Estimates for ideal, clean interfaces

We ran ML-r²SCAN+rVV10 on Pnma BaCO3(101) on P4/nmm TmOI(001) and found that its work of separation (WoS) is 0.23 J/m².